Estimates from a network trained on simulations for possibly hypothetical materials.

amorphous Hf0.54Zn0.4Ta0.06O1.63 by ML-r2SCAN+rVV10 (remark: a learned potential made the glass) → Young's modulus (Y) 125 GPa
Cs2S5 (P212121), (011) surface, from the bulk band edges by ML-DFT-HSE06 → ionization energy 4.73 eV
NaRaScSi2O7 (P23), temperature: 300 K by ML-DFT-r2SCAN → isotopically pure lattice thermal conductivity 1.66 W/(m K)
monolayer GaSe on TaC(100) by ML-r2SCAN+rVV10 with HSE06 band edges (remark: this method failed a lab check) → n-SBH 0.38 eV
I4/mcm Mo5Si3(101) on Pnma BaH2(001), fit 4 by ML-r2SCAN+rVV10 with HSE06 band edges (remark: this method failed a lab check) → n-SBH 0.96 eV
Zn2Cd2TeS3 (Pmn2_1) by ML-r2SCAN+rVV10 → E_form -0.77 eV per atom
Ca8TiCd8Sn15P32 (P-4) by ML-r2SCANh → E_form -0.41 eV per atom
Au8Pt2Nb (Cm) by ML-DFT-r2SCAN → estimated electronic band gap 0.00 eV
Cu3Au(111) coating on rutile-structured GeO2(100) by ML-r2SCAN+rVV10 with HSE06 band edges → n-SBH -0.22 eV
Zr2TiPd(170) surface (Cmcm) by ML-DFT (LDA) → work function φ 3.99 eV
Al2HfVN5 (Pmn21) by ML-DFT-r2SCAN → estimated electronic band gap 1.09 eV
Y4Mn4Ga3FeO16 (P1) by ML-GW (G0W0@HSE06) → estimated electronic band gap 2.93 eV
Al3B2 (R-3m) by ML-DFT-r2SCAN → E_form 0.03 eV per atom
LaGdCu2Se4 (P-3m1) by ML-DFT-r2SCAN → effective mass of a hole (m*_h) 0.87 mₑ
Mg3WN4 (Pmn21), interstitial W by ML-r2SCAN with HSE06 band edges (remark: further charges may be stable) → (+1/0) thermodynamic transition level above the valence band edge 3.35 eV
interface of InAsSb (Sb fraction 0.0625) with In0.25Al0.75As0.25Sb0.75, pseudomorphic on InAs(110) by ML-HSE06+SOC (remark: this method failed a lab check) → valence-band edge of InAs0.9375Sb0.0625 above that of In0.25Al0.75As0.25Sb0.75 -0.15 eV